Estimates from a network trained on simulations for possibly hypothetical materials:

Task: estimate the ML-r2SCAN result for orthorhombic Au4 Cd2 Y1 [Cmmm].
Answer: plasma frequency 5.8 eV